Machine-learning estimates, not calculations

According to ML-estimated HSE, interstitial Y diffusion in zinc-blende GaAs (space group F-43m) (charge state +3) has a migration barrier of 1.72 eV.